Values estimated by a neural network for known or invented materials:

Task: estimate the ML-r²SCAN+rVV10 with HSE06 band edges result for Br on Se's site in Y2SnSe4 (space group R-3m) (remark: further charges may be stable).
Answer: donor level (0/+) below E$_{c}$ 0.01 eV

Q: What does ML-r²SCAN+rVV10 with HSE06 band edges give for an interstitial hydrogen atom (H$_{i}$) in AuCl (aurous chloride) (space group No. 141) (remark: further charges may be stable)?
A: The donor level (0/+) below E$_{c}$ is 1.49 eV.

Task: estimate the ML-r²SCAN with HSE06 band edges result for a promethium atom occupying a gallium lattice site (Pm$_{Ga}$) in Ga$_{7}$AlO$_{12}$ (space group No. 2) (remark: further charges may be stable; 4f levels left out).
Answer: donor level (0/+) below E$_{c}$ 3.64 eV

Task: estimate the ML-HSE result for an antimony self-interstitial (Sb$_{i}$) in BiSbO$_{4}$ (bismuth antimonate) (space group No. 14) (remark: further charges may be stable).
Answer: donor level (0/+) below E$_{c}$ 0.75 eV

Q: What does ML-DD-RSH-CAM give for a gallium self-interstitial (Ga$_{i}$) in Sr$_{3}$Ga$_{2}$P$_{4}$ (space group No. 20) (remark: further charges may be stable)?
A: The donor level (0/+) below E$_{c}$ is 0.30 eV.

Task: estimate the ML-HSE result for a fluorine atom occupying an oxygen lattice site (F$_{O}$) in HfW$_{2}$O$_{8}$ (hafnium tungstate) (space group No. 198) (remark: further charges may be stable).
Answer: donor level (0/+) below E$_{c}$ 1.29 eV

Q: What does ML-r²SCAN with HSE06 band edges give for a cobalt atom occupying an aluminum lattice site (Co$_{Al}$) in Al$_{7}$LaN$_{8}$ (space group No. 8) (remark: further charges may be stable)?
A: The donor level (0/+) below E$_{c}$ is 3.47 eV.

Task: estimate the ML-r²SCAN with HSE06 band edges result for a silicon atom occupying an aluminum lattice site (Si$_{Al}$) in CaAl$_{2}$O$_{4}$ (calcium monoaluminate) (space group No. 14) (remark: further charges may be stable).
Answer: donor level (0/+) below E$_{c}$ 0.29 eV

Q: What does ML-r²SCAN with HSE06 band edges give for F on Se's site in CuBSe2 (space group I-42d) (remark: further charges may be stable)?
A: The donor level (0/+) below E$_{c}$ is 1.23 eV.

Q: What does ML-r²SCAN with HSE06 band edges give for a barium atom occupying a cesium lattice site (Ba$_{Cs}$) in Cs$_{2}$SiSb$_{2}$ (space group No. 72) (remark: further charges may be stable)?
A: The donor level (0/+) below E$_{c}$ is 0.08 eV.

Task: estimate the ML-HSE result for a technetium atom occupying an aluminum lattice site (Tc$_{Al}$) in AlN (aluminium nitride) (space group No. 186) (remark: further charges may be stable).
Answer: donor level (0/+) below E$_{c}$ 2.69 eV

Task: estimate the ML-HSE result for a Sc-on-Hg antisite defect in ScLiHgSe3 (space group P21/m, #11) (remark: further charges may be stable).
Answer: donor level (0/+) below E$_{c}$ 0.05 eV

Task: estimate the ML-r²SCAN with HSE06 band edges result for a nickel atom occupying a zinc lattice site (Ni$_{Zn}$) in RbZn$_{2}$(HPO$_{4}$)(PO$_{4}$) (space group No. 2) (remark: further charges may be stable).
Answer: donor level (0/+) below E$_{c}$ 4.64 eV

Task: estimate the ML-r²SCAN+rVV10 with HSE06 band edges result for Gd on Ge's site in GeO (space group Fm-3m) (remark: further charges may be stable; 4f levels left out).
Answer: donor level (0/+) below E$_{c}$ 0.14 eV

Task: estimate the ML-HSE result for a strontium atom occupying an yttrium lattice site (Sr$_{Y}$) in YOH (space group No. 14) (remark: further charges may be stable).
Answer: donor level (0/+) below E$_{c}$ 3.97 eV

Q: What does ML-HSE give for Ge on P's site in Ba3SnP3 (space group P21/c) (remark: further charges may be stable)?
A: The donor level (0/+) below E$_{c}$ is 1.23 eV.

Q: What does ML-HSE give for a sulfur atom occupying a nitrogen lattice site (S$_{N}$) in orthorhombic magnesium tin nitride (remark: further charges may be stable)?
A: The donor level (0/+) below E$_{c}$ is 0.01 eV.

Task: estimate the ML-r²SCAN with HSE06 band edges result for a fluorine atom occupying an oxygen lattice site (F$_{O}$) in Ga$_{2}$O$_{3}$ (gallium sesquioxide) (space group No. 167) (remark: further charges may be stable).
Answer: donor level (0/+) below E$_{c}$ 0.00 eV

Q: What does ML-r²SCAN with HSE06 band edges give for a selenium vacancy (V$_{Se}$) in RaSiTeSe$_{2}$ (space group No. 62) (remark: further charges may be stable)?
A: The donor level (0/+) below E$_{c}$ is 1.67 eV.

Q: What does ML-HSE give for a selenium self-interstitial (Se$_{i}$) in AuGaSe$_{2}$ (space group No. 26) (remark: further charges may be stable)?
A: The donor level (0/+) below E$_{c}$ is 1.28 eV.

Q: What does ML-HSE give for a germanium self-interstitial (Ge$_{i}$) in Cu$_{4}$SiGeO$_{8}$ (space group No. 44) (remark: further charges may be stable)?
A: The donor level (0/+) below E$_{c}$ is 1.16 eV.

Q: What does ML-HSE give for S on As's site in MgAs4 (space group P41212) (remark: further charges may be stable)?
A: The donor level (0/+) below E$_{c}$ is 0.49 eV.

Q: What does ML-r²SCAN with HSE06 band edges give for an oxygen vacancy (V$_{O}$) in La$_{2}$O$_{3}$ (lanthanum sesquioxide) (space group No. 167) (remark: further charges may be stable)?
A: The donor level (0/+) below E$_{c}$ is 1.05 eV.

Q: What does ML-HSE give for a nickel atom occupying a copper lattice site (Ni$_{Cu}$) in BaYCuTe$_{3}$ (space group No. 63) (remark: further charges may be stable)?
A: The donor level (0/+) below E$_{c}$ is 0.88 eV.

Q: What does ML-HSE give for a neodymium atom occupying a zinc lattice site (Nd$_{Zn}$) in ZnF$_{2}$ (zinc(II) fluoride) (space group No. 136) (remark: further charges may be stable; 4f levels left out)?
A: The donor level (0/+) below E$_{c}$ is 0.14 eV.

Task: estimate the ML-r²SCAN with HSE06 band edges result for a nickel atom occupying a magnesium lattice site (Ni$_{Mg}$) in orthorhombic cordierite Mg$_{2}$Al$_{4}$Si$_{5}$O$_{18}$ (remark: further charges may be stable).
Answer: donor level (0/+) below E$_{c}$ 5.59 eV

Q: What does ML-r²SCAN with HSE06 band edges give for a magnesium atom occupying a copper lattice site (Mg$_{Cu}$) in chalcopyrite CuBS$_{2}$ (remark: further charges may be stable)?
A: The donor level (0/+) below E$_{c}$ is 0.08 eV.

Task: estimate the ML-r²SCAN+rVV10 with HSE06 band edges result for a bromine atom occupying a sulfur lattice site (Br$_{S}$) in ZrS$_{3}$ (zirconium trisulphide) (space group No. 11) (remark: further charges may be stable).
Answer: donor level (0/+) below E$_{c}$ 0.09 eV

Q: What does ML-HSE give for a bismuth atom occupying a selenium lattice site (Bi$_{Se}$) in PIrSe (space group No. 4) (remark: further charges may be stable)?
A: The donor level (0/+) below E$_{c}$ is 1.65 eV.

Task: estimate the ML-HSE result for a samarium atom occupying a zinc lattice site (Sm$_{Zn}$) in CuZn$_{3}$SnS$_{5}$ (space group No. 1) (remark: further charges may be stable; 4f levels left out).
Answer: donor level (0/+) below E$_{c}$ 0.16 eV

Q: What does ML-r²SCAN+rVV10 with HSE06 band edges give for interstitial H in Rb2Pd3Se4 (space group Fddd) (remark: further charges may be stable)?
A: The donor level (0/+) below E$_{c}$ is 0.72 eV.

Q: What does ML-r²SCAN+rVV10 with HSE06 band edges give for a sulfur atom occupying an arsenic lattice site (S$_{As}$) in LaAs$_{2}$ (lanthanum diarsenide) (space group No. 14) (remark: further charges may be stable)?
A: The donor level (0/+) below E$_{c}$ is 0.10 eV.